These calculated values have been blurred a little, so none is exact.

Going by approximate r²SCAN, the ΔE_seg (In0.5Al0.5P bulk → interface) for substitutional Si on the Al, Ga or In site at the In0.5Al0.5P/In0.5Ga0.5P(001) heterointerface (1.55×10¹⁴ cm⁻²) should be -0.21 eV.
The short answer is that the approximate r²SCAN ΔE_seg (GaAs bulk → interface) for substitutional Sc on the Al or Ga site at the AlAs/GaAs(001) heterointerface (0.78×10¹⁴ cm⁻²) is -0.11 eV.
According to approximate r²SCAN, the solute segregation energy ΔE_seg referenced to a bulk-like site in Ge for the GaAs/Ge(001) heterojunction with Tl replacing an interfacial Ge atom (1.55×10¹⁴ cm⁻²) equals about -0.6 eV.
[approximate HSE] The ΔE_seg (AlN bulk → interface) for Cu_i at the AlN/GaN(0001) heterointerface (2.85×10¹⁴ cm⁻²) is -0.52 eV.
For Be in place of Ga or In at the interface of In0.25Ga0.75As on GaAs(001) (1.56×10¹⁴ per cm²), the approximate r²SCAN ΔE_seg (GaAs bulk → interface) is -0.2 eV.
Applied to Mg in place of Ga or In at the interface of In0.25Ga0.75As on GaAs(001) (1.56×10¹⁴ per cm²), approximate r²SCAN gives the ΔE_seg (In0.25Ga0.75As bulk → interface) as about 0.0 eV.
For substitutional Sb on the As or P site at the In0.5Ga0.5As/InP(001) heterointerface (1.43×10¹⁴ cm⁻²), the approximate HSE ΔE_seg (InP bulk → interface) is 0.0 eV.
In the case of the Si0.5Ge0.5/Ge(001) heterojunction with an interfacial Ge or Si atom replaced by P (0.78×10¹⁴ cm⁻²) (remark: the alloy is an ordered stand-in), the ΔE_seg (Si0.5Ge0.5 bulk → interface) from approximate r²SCAN is about 0.10 eV.
Approximate HSE | interstitial Li at the GaAs/Ge(001) interface (1.55×10¹⁴ cm⁻²) | ΔE_seg (GaAs bulk → interface) | -0.20 eV
For a system consisting of P in place of Ge or Si at the interface of Si0.5Ge0.5 on Si(001) (1.69×10¹⁴ per cm²) (remark: the alloy is an ordered stand-in), the approximate HSE solute segregation energy ΔE_seg referenced to a bulk-like site in Si is -0.07 eV.
Using approximate HSE, we find that the ΔE_seg (Si0.5Ge0.5 bulk → interface) for Na as an interstitial at the interface of Si0.5Ge0.5 on Si(001) (1.69×10¹⁴ per cm²) (remark: the alloy is an ordered stand-in) is 0.06 eV.
For substitutional Mn on the Al or Ga site at the AlAs/GaAs(001) heterointerface (1.56×10¹⁴ cm⁻²), the ΔE_seg (GaAs bulk → interface) expected from approximate HSE is 0.07 eV.
This section concerns H_i at the Al0.5Ga0.5As/GaAs(001) heterointerface (1.56×10¹⁴ cm⁻²), whose ΔE_seg (GaAs bulk → interface) in approximate HSE is -0.1 eV.
The approximate r²SCAN ΔE_seg (Si0.5Ge0.5 bulk → interface) for Sb in place of Ge or Si at the interface of Si0.5Ge0.5 on Ge(001) (1.55×10¹⁴ per cm²) (remark: the alloy is an ordered stand-in) is about 0.09 eV.
